Approximate values from a learned model (not first-principles results).

compound; functional; remark; work of separation [J/m²]
Re(0001)/TiAl-ended Ti3AlC(111) interface; ML-r2SCAN+rVV10; this method failed a lab check; 5.43
Pb(111)/LiYF4(112) interface; ML-r2SCAN+rVV10; this method failed a lab check; 0.26
Cr(110)/PdCoO2(01−11) interface; ML-r2SCAN+rVV10; this method failed a lab check; 3.60
Cu3Au(111)/LaScO3(001) interface; ML-r2SCAN+rVV10; this method failed a lab check; 1.13
Au(111)/Ti2N(110) interface; ML-r2SCAN+rVV10; this method failed a lab check; 3.36
Ni(001)/Mg-ended KMgF3(001) interface; ML-r2SCAN+rVV10; this method failed a lab check; 0.65
Ga(010) on Al-ended Ti2AlC(0001) (211 MAX structure); ML-r2SCAN+rVV10; this method failed a lab check; 2.06
Ag(111) on B-ended ReB2(0001) (rhenium diboride structure); ML-r2SCAN+rVV10; this method failed a lab check; 1.65
W(110)/Sn-ended CaSnO3(010) interface; ML-r2SCAN+rVV10; this method failed a lab check; 3.20
Ta(110) on RuB2(110) (ruthenium diboride structure); ML-r2SCAN+rVV10; this method failed a lab check; 5.18
Be(0001)/CoSi2(110) interface; ML-r2SCAN+rVV10; this method failed a lab check; 3.15
RuAl(110) on Al-ended Nb2AlC(0001) (211 MAX structure); ML-r2SCAN+rVV10; this method failed a lab check; 4.16
Bi(0001)/MgTiO3(10−14) interface; ML-r2SCAN+rVV10; this method failed a lab check; 0.34
Sb(0001)/La2SiO5(−101) interface; ML-r2SCAN+rVV10; this method failed a lab check; 0.35
Ta(110)/Ti5Si3(10−10) interface; ML-r2SCAN+rVV10; this method failed a lab check; 4.51
CuAu(101)/CaTiO3(100) interface; ML-r2SCAN+rVV10; this method failed a lab check; 0.84
Cu3Au(111) on Ti2N(110) (anti-rutile structure); ML-r2SCAN+rVV10; this method failed a lab check; 3.07
AgMg(110)/Ti-ended Ti5Si3(10−11) interface; ML-r2SCAN+rVV10; this method failed a lab check; 2.32
Ta(110)/MgWO4(010) interface; ML-r2SCAN+rVV10; this method failed a lab check; 1.58
Ru(0001)/MoSi2(001) interface; ML-r2SCAN+rVV10; this method failed a lab check; 4.87
K(110)/V-ended V3Si(001) interface; ML-r2SCAN+rVV10; this method failed a lab check; 1.07
Pb(001)/C-ended MoC(0001) interface; ML-r2SCAN+rVV10; this method failed a lab check; 2.25
Rh(111)/OsB2(110) interface; ML-r2SCAN+rVV10; this method failed a lab check; 4.60
Cu(111)/CeO2(111) interface; ML-r2SCAN+rVV10; this method failed a lab check; 1.27
CuPd(110)/La-ended La2SiO5(010) interface; ML-r2SCAN+rVV10; this method failed a lab check; 1.04
Mo(110)/Ta-ended tungsten carbide-structured TaN(10−11) interface; ML-r2SCAN+rVV10; this method failed a lab check; 4.74
Pb(111)/MoC(10−11) interface; ML-r2SCAN+rVV10; this method failed a lab check; 1.82
W(110)/ZnF2(100) interface; ML-r2SCAN+rVV10; this method failed a lab check; 1.57
TiN(001)/SrF2(111) interface; ML-r2SCAN+rVV10; this method failed a lab check; 0.53
Fe(110)/C49-structured TiSi2(111) interface; ML-r2SCAN+rVV10; this method failed a lab check; 3.77
Bi(0001)/Li2O(110) interface; ML-r2SCAN+rVV10; this method failed a lab check; 0.35
Pt(001)/Pd2Si(11−21) interface; ML-r2SCAN+rVV10; this method failed a lab check; 4.00